Values estimated by a neural network (not first-principles results).

Task: estimate the ML-r2SCAN+rVV10 result for Se14H24F4N4Ti (P-1).
Answer: modulus of elasticity in shear 6.3 GPa

Task: estimate the ML-GGA-PBEsol result for Sr3Rh4 (Immm).
Answer: modulus of elasticity in shear 26.7 GPa

Q: What does ML-r2SCAN+U+rVV10 give for Ba2Ni3O8 (R-3m)?
A: The modulus of elasticity in shear is 42.0 GPa.

Q: What does ML-r²SCAN give for KInH3 (P21/c)?
A: The modulus of elasticity in shear is 7.0 GPa.

Q: What does ML-r²SCAN give for CdAlSbSe (I212121)?
A: The modulus of elasticity in shear is 21.9 GPa.

Task: estimate the ML-r²SCAN result for MgPdPtAl (F-43m).
Answer: modulus of elasticity in shear 38.9 GPa

Task: estimate the ML-r2SCAN+rVV10 result for K2Sn3O7 (Pnma).
Answer: modulus of elasticity in shear 49.1 GPa

Task: estimate the ML-r²SCAN result for CaPt2Ga9 (I41/amd).
Answer: modulus of elasticity in shear 25.4 GPa

Q: What does ML-r2SCAN+rVV10 give for Mg2ZnO3 (Cmc21)?
A: The modulus of elasticity in shear is 46.5 GPa.

Task: estimate the ML-r²SCAN result for La2MgInN (P4/mmm).
Answer: modulus of elasticity in shear 46.7 GPa

Task: estimate the ML-r²SCAN result for BaLa2NbN4F (I4/mcm).
Answer: modulus of elasticity in shear 59 GPa

Task: estimate the ML-r²SCAN result for La2Zn13Cu5 (P6/mmm).
Answer: modulus of elasticity in shear 44.1 GPa